Crystal & Space group & Method & G-modulus [GPa] \\
\hline
Rh$_6$ZnAl$_5$ & P$\bar{6}$ & ML-DFT (r2SCAN) & 106 \\
Mn$_2$Co$_4$OSn & R$\bar{3}$m & ML-DFT (r2SCAN) & 92 \\
LiHf$_2$TaN$_4$ & P4/mmm & ML-DFT (r2SCAN) & 190 \\
Mg$_3$Si$_2$SnO$_9$ & P1 & ML-r2SCAN+rVV10 & 64 \\